Machine-learning estimates, not calculations

We ran ML-r²SCAN+rVV10 on InSb(110) covered by InS(010) and found that its interfacial work of separation is 0.63 J/m^2.
We ran ML-r²SCAN+rVV10 on CuZn(110)/Ta-terminated TaN(0001) (ε-TaN structure) (remark: this method has passed no lab check, and failed one on pairs that react) and found that its interfacial work of separation is 4.92 J/m^2.
We ran ML-r²SCAN+rVV10 on AgInO2(01-12) covered by Ni3S2(10-11) (remark: this method failed a lab check: work of separation) and found that its interfacial work of separation is 0.95 J/m^2.
When Fm-3m La(100) on Fm-3m Al(111) is calculated with ML-r²SCAN+rVV10, the interfacial work of separation is 2.12 J/m^2.